Estimates, from a fitted model

For each compound: ML-estimated enthalpy of formation ΔH_f [eV/atom]; ML-estimated thermal conductivity λ [W/(m K)]; ML-estimated fusion temperature [K]; ML-estimated elastic modulus E [gigapascals]; ML-estimated bulk modulus K [gigapascals]
Na2GeS3 = -1.02 1.61 928 31.2 26.8
CuO4 = -0.12 5.4 492 48.1 23.3
Ag3Hg2AsSe2O12 = -0.76 1.00 830 43.0 66
Eu4F6O = -3.93 1.92 1654 86 73
KAgS = -0.79 1.07 1075 41.0 32.6
P2C2O = 0.02 6.5 530 14.9 10.1
K2N2 = -0.13 2.68 697 29.3 21.1
Cs3Sb11 = -0.24 0.87 770 20.8 14.5
LiMn6Sn6 (P6/mmm, No. 191) = -0.09 7.1 1111 110 67
Sm2DyO3F3 = -4.15 2.81 2247 166 131
CrBi2 = 0.01 5.4 843 54 56
Zr2V (P6_3/mmc, No. 194) = -0.04 11.7 1600 65 95
Br3ZnCs = -1.60 0.445 681 15.6 12.1
Cs8Ni2Os3F24 = -2.51 0.96 856 30.3 24.8
Mg21Tl25 = -0.08 41.9 594 24.9 38.5
NiGeO3 = -1.72 9.7 1886 249 203
CdScAu2 = -0.61 31.6 1494 87 110
SbF5 = -2.26 2.57 374 34.3 14.2
Cs2Se (Pnma, No. 62) = -1.32 0.68 904 15.1 13.5
K3N3W = -0.54 2.25 1052 42.9 38.3
Sc4P3BrO13 = -3.23 4.38 1797 134 104
Nb3Pd (Pm-3n, No. 223) = -0.19 9.9 1881 213 208
Ti4Ge (P6_3/mmc, No. 194) = -0.40 9.7 1813 159 118
Si3Zn = 0.00 7.7 1000 136 84